Machine-learning estimates, not calculations

Q: What does ML-estimated hybrid DFT (HSE06) give for C at an interstitial site neighboring Ni at an interstitial site in diamond-cubic Ge?
A: The complex binding energy (positive if bound) for (C_i-Ni_i)¹⁻ from C_i¹⁻ + Ni_i⁰ is 0.77 eV.

Q: What does ML-hybrid DFT (HSE06) give for a F-for-O substitution neighboring a Ge-for-Hf substitution in ordered Hf0.5Zr0.5O2 [No. 7] (ordered alloy phase)?
A: The complex binding energy (positive if bound) for (F_O-Ge_Hf)¹⁺ from F_O¹⁺ + Ge_Hf⁰ is 0.3 eV.

Q: What does ML-hybrid DFT (HSE06) give for O on the In site neighboring a native O interstitial in GaInO4Zn [No. 10] (ordered alloy phase)?
A: The complex binding energy (positive if bound) for neutral defects is 1.36 eV.

Q: What does ML-estimated hybrid DFT (HSE06) give for a La-for-Hf substitution neighboring a Se-for-O substitution in m-HfO2?
A: The complex binding energy (positive if bound) for (La_Hf-Se_O)¹⁺ from La_Hf¹⁻ + Se_O²⁺ is 1.01 eV.

Task: estimate the surrogate hybrid DFT (HSE06) result for an Al-for-Ti substitution neighboring a Mn-for-Ti substitution in tetragonal O3SrTi [No. 140].
Answer: complex binding energy (positive if bound) for (Al_Ti-Mn_Ti)³⁺ from Al_Ti¹⁺ + Mn_Ti²⁺ 0.15 eV

Task: estimate the ML-predicted hybrid DFT (HSE06) result for a Br-for-O substitution neighboring a Sc-for-Ti substitution in anatase O2Ti.
Answer: complex binding energy (positive if bound) for (Br_O-Sc_Ti)²⁺ from Br_O³⁺ + Sc_Ti¹⁻ 0.42 eV

Q: What does estimated hybrid DFT (HSE06) give for a Zn-for-Si substitution neighboring Cu at an interstitial site in 4H-CSi [No. 186]?
A: The complex binding energy (positive if bound) for (Zn_Si-Cu_i)⁰ from Zn_Si¹⁻ + Cu_i¹⁺ is 1.22 eV.

Task: estimate the ML-predicted hybrid DFT (HSE06) result for a Si-for-O substitution neighboring a Zr-for-Be substitution in bromellite (BeO).
Answer: complex binding energy (positive if bound) for (Si_O-Zr_Be)²⁻ from Si_O²⁻ + Zr_Be⁰ 2.11 eV